README: all listed values are machine-learned estimates of what the stated method would give and should not be cited as calculations or measurements. Some random noise has been added.

Entry for zircon, ZrSiO4 with substitutional N on the O site sitting right next to one Fe atom in an interstitial position: estimated HSE06 neutral-state binding energy = about 4.7 eV.
In this work, the neutral binding energy (referenced to the two isolated neutral defects, positive if pairing is favoured) for a defect pair in BeO with an extra Pd atom between lattice sites next to Br at a site normally held by O at the estimated HSE06 level is 0.2 eV.
Turning to Mo(110) on Mo-ended Mo2B(001) (CuAl2 structure) with 9.8e14 atoms/cm² of O where the two meet (remark: this method has passed no lab check, and failed one on pairs that react), the estimated r2SCAN+rVV10 work of adhesion (energy per area to part the interface into relaxed surfaces, leaving the impurity where the energy is lower) amounts to 3.31 J/m2.
Applied to a defect pair in ZnSe with an extra Nb atom between lattice sites next to Au at an interstitial site, estimated HSE06 gives the association energy (energy released on pairing, with all species neutral) as 1.3 eV.
